{"formula": "PH4Bi4F13", "sg": "I-4", "xc": "ML-r²SCAN", "ab-plane hole mass [m_0]": 3.7}